# Learned estimates of DFT results for real and hypothetical materials (not simulated directly)

With ML-HSE06 hybrid DFT, we obtain for monoclinic Sr₃Mo₂O₇ (space group C2/c) a reflectance below the gap of 0.171. With ML-r2SCAN and r2SCAN+rVV10, we obtain for monoclinic Rb(NH₃)₂Br (space group C2/c) a reflectance below the gap of 0.0503. With ML-HSE06 hybrid DFT, we obtain for triclinic Fr₂Mn₅Ge₃As₁₈F₆ (space group P1̄) a reflectance below the gap of 0.214. Calculations on tetragonal MgIn₂GeN₄ (space group I4̄2m) with ML-r2SCAN meta-GGA yield a reflectance below the gap of 0.178. Calculations on orthorhombic CaAs₂Se₄ (space group Pnn2) with ML-HSE06 hybrid DFT yield a reflectance below the gap of 0.279. With ML-r2SCAN+U and HSE06, we obtain for trirutile Ta₂CoO₆ a reflectance below the gap of 0.139. With ML-HSE06 hybrid DFT, we obtain for SrCoN3 (space group C2/m) a reflectance below the gap of 0.162. With ML-r2SCAN+U and HSE06, we obtain for cubic RbUO₃ (space group Pm3̄m) a reflectance below the gap of 0.119. Calculations on YbVO4 (space group C2/c) with ML-HSE06 hybrid DFT yield a reflectance below the gap of 0.122. Calculations on monoclinic Ba₄Zr₃Ti₃O₁₆ (space group C2/m) with ML-r2SCAN meta-GGA yield a reflectance below the gap of 0.150. With ML-HSE06 hybrid DFT, we obtain for cubic CsScO₂ (space group Fd3̄m) a reflectance below the gap of 0.079. With ML-r2SCAN meta-GGA, we obtain for rhombohedral Lu₅Sc₃TeO₁₅ (space group R3̄) a reflectance below the gap of 0.116.